Estimates, from a fitted model

ML-estimated Debye temperature [K]:
CaPd3Sb = 199
As12Ru4Zr = 372
CeB4Ir4 = 326
As12BaNi4 = 315
Ce7Ru6B8 = 285
LuSn3 = 181
Mn2MgP2 = 389
V0.11Ta0.89 = 252
Cu2.93Ag0.07SbSe4 = 236
NdMg3NiHg = 253